Machine-learning estimates, not calculations

estimated r2SCAN run on SiO2 in P3221, interstitial Te atom in the 0 charge state, α-quartz finished: migration energy = 0.64 eV
ML-predicted HSE06 run on ZrSiO4 in I41/amd, Ta_i [+5], zircon-type finished: migration energy = 1.16 eV